Rough figures, taken from calculations and perturbed at random

According to approximate DFT (r2SCAN), Mg migration by the vacancy mechanism in GaN [P63mc] (wurtzite, on Ga's site, paired with a vacancy of Ga, charge -4) (remark: The guest and the vacancy have formal charges of one sign, so they may repel, and be kept together only by the definition) has a migration barrier in the (0 0 1) plane of 1.9 eV.